{"formula": "Mg5Sb4", "sg": "Cmce", "xc": "ML-r2SCAN", "intrinsic resistivity at 300 K [uOhm cm]": 79}
{"formula": "Hf4GeP7", "sg": "R-3m", "xc": "ML-PBEsol", "intrinsic resistivity at 300 K [uOhm cm]": 32.1}
{"formula": "MgNi2Si2", "sg": "I4/mmm", "xc": "ML-r2SCAN", "intrinsic resistivity at 300 K [uOhm cm]": 12.7}
{"formula": "CaY2Si2", "sg": "I4/mmm", "xc": "ML-PBEsol", "intrinsic resistivity at 300 K [uOhm cm]": 66}
{"formula": "NiFe", "sg": "P4/nmm", "xc": "ML-PBEsol", "intrinsic resistivity at 300 K [uOhm cm]": 2.99}
{"formula": "Nb12VCr3B28", "sg": "I-4m2", "xc": "ML-r2SCAN", "intrinsic resistivity at 300 K [uOhm cm]": 21.6}
{"formula": "Sc2SnTa", "sg": "P63/mmc", "xc": "ML-PBEsol", "intrinsic resistivity at 300 K [uOhm cm]": 55}
{"formula": "Pt5CuZn6", "sg": "P2/m", "xc": "ML-r2SCAN", "intrinsic resistivity at 300 K [uOhm cm]": 4.48}
{"formula": "ScRhGa2", "sg": "Pnma", "xc": "ML-r2SCAN", "intrinsic resistivity at 300 K [uOhm cm]": 74}
{"formula": "YTl4Ga2Pd3Au2", "sg": "P6/mmm", "xc": "ML-PBEsol", "intrinsic resistivity at 300 K [uOhm cm]": 26.5}
{"formula": "Ta7TiFe", "sg": "P4/mmm", "xc": "ML-r2SCAN", "intrinsic resistivity at 300 K [uOhm cm]": 31.8}
{"formula": "Ag2BiP", "sg": "I4/mmm", "xc": "ML-PBEsol with spin–orbit coupling", "intrinsic resistivity at 300 K [uOhm cm]": 24.1}
{"formula": "Ti3Ru4Al", "sg": "P4/mmm", "xc": "ML-r2SCAN", "intrinsic resistivity at 300 K [uOhm cm]": 8.6}
{"formula": "SrMgBi2", "sg": "I4/mmm", "xc": "ML-PBEsol with spin–orbit coupling", "intrinsic resistivity at 300 K [uOhm cm]": 38.7}
{"formula": "NbN", "sg": "P-62m", "xc": "ML-PBEsol with spin–orbit coupling", "intrinsic resistivity at 300 K [uOhm cm]": 13.6}
{"formula": "LaCo2AlC", "sg": "Cmcm", "xc": "ML-r2SCAN", "intrinsic resistivity at 300 K [uOhm cm]": 51}
{"formula": "Ta11Ru", "sg": "Immm", "xc": "ML-PBEsol with spin–orbit coupling", "intrinsic resistivity at 300 K [uOhm cm]": 18.7}
{"formula": "YTe3", "sg": "P21/m", "xc": "ML-PBEsol with spin–orbit coupling", "intrinsic resistivity at 300 K [uOhm cm]": 40.4}
{"formula": "MoV2B4", "sg": "Immm", "xc": "ML-PBEsol", "intrinsic resistivity at 300 K [uOhm cm]": 10.0}
{"formula": "MgGaAlGe", "sg": "Pm", "xc": "ML-r2SCAN", "intrinsic resistivity at 300 K [uOhm cm]": 17.7}
{"formula": "Li2AgSn", "sg": "F-43m", "xc": "ML-PBEsol with spin–orbit coupling", "intrinsic resistivity at 300 K [uOhm cm]": 9.5}
{"formula": "YZr4O", "sg": "Cmcm", "xc": "ML-r2SCAN", "intrinsic resistivity at 300 K [uOhm cm]": 72}
{"formula": "Y2Au3Zn6", "sg": "P-62m", "xc": "ML-r2SCAN", "intrinsic resistivity at 300 K [uOhm cm]": 40.2}
{"formula": "TiCoP", "sg": "Pnma", "xc": "ML-r2SCAN", "intrinsic resistivity at 300 K [uOhm cm]": 60}